# Approximate values from a learned model (not calculations)

With ML-r2SCAN+rVV10, we obtain for triclinic AgP$_2$S$_6$Sb (#2) a conduction-band effective mass of 0.6 m_e. With ML-r2SCAN, we obtain for monoclinic HfO$_4$Sn (#13) a compression modulus of 197 GPa. Calculations on orthorhombic C$_6$N$_6$Nb$_3$Sc$_6$Ta$_5$ (#44) with ML-r2SCAN yield a resistivity ρ at 300 K of 35 μΩ·cm. Calculations on K$_{0.5}$Na$_{0.5}$Ta$_{0.5}$Nb$_{0.5}$O$_3$/LaGa$_{0.75}$Sc$_{0.25}$O$_3$, strained to Ba$_{0.5}$Sr$_{0.5}$TiO$_3$ (001) with an ML model of a dielectric-dependent hybrid + SOC (remark: this method failed a lab check) yield a conduction band step from the first layer to the second layer of 3.0 eV. Calculations on amorphous Pd72N28 at 2.589 g/cm³ with ML-r2SCAN+rVV10 (remark: a learned potential made the glass) yield a modulus of elasticity of 118 GPa. Calculations on a-Hf$_{0.69}$Zr$_{0.2}$Si$_{0.11}$O$_x$N$_y$ (N/(N+O) = 0.26) with ML-r2SCAN+rVV10 (remark: a learned potential made the glass) yield a formation energy of -3.1 eV per atom. Calculations on tetragonal AsMg$_4$N$_2$Rb (#123) with ML-r2SCAN+rVV10 yield a conduction-band effective mass of 0.27 m_e. With ML-r2SCAN, we obtain for an amorphous SiO$_2$/HfO$_2$ stack with an oxide layer whose cations are 75% carbon and 25% calcium (remark: a learned potential made the glass; this method failed a lab check; the HfO2 is largely crystalline) a V$_{th}$ shift of -0.74 V.